Machine-learning estimates, not calculations

* monoclinic HfO2 (P21/c), Al on Hf's site next to Re on Hf's site: ML-estimated HSE06 binding energy (positive if they attract) (Al_Hf(-1) + Re_Hf(-1) → Al_Hf–Re_Hf(-2)) -0.05 eV